Machine-learning estimates, not calculations

crystal	functional	remark	W_sep [J/m²]
hexagonal LaZn5(0001) covered by TaN(11-20) (P-62m)	surrogate r2SCAN+rVV10	-	2.3
P-43m Cu3VSe4(100) on Pm-3m RbAu(100)	surrogate r2SCAN+rVV10	-	0.99
trirutile Bi2MgO6(110) covered by perovskite KMgH3(110)	surrogate r2SCAN+rVV10	-	2.33
cubic Lu2O3(110) covered by cubic HfB12(110)	surrogate r2SCAN+rVV10	this method failed a lab check: work of separation	2.85
CsCl-type SmRh(110) covered by bcc Nb(110)	surrogate r2SCAN+rVV10	-	3.38
Fm-3m Ir2P(110) on Fm-3m Ni(110)	surrogate r2SCAN+rVV10	-	3.83
cubic CsPbCl3(100) covered by WC-type MoP(10-10)	surrogate r2SCAN+rVV10	this method failed a lab check: work of separation	0.49
Pb(111) coating on Li-terminated LiAlO2(101)	surrogate r2SCAN+rVV10	this method failed a lab check: a work of adhesion's change between two substrates	0.35
hexagonal V2AlC(10-10) covered by orthorhombic ScGe(111)	surrogate r2SCAN+rVV10	-	1.83
cubic SrF2(110) covered by cubic Ca3SnO(110)	surrogate r2SCAN+rVV10	-	1.05
orthorhombic Ti3B4(001) covered by cubic ScPt(110)	surrogate r2SCAN+rVV10	-	2.78
P63/mmc Pt2Si3(0001) on R-3m PdCoO2(01-12)	surrogate r2SCAN+rVV10	-	2.36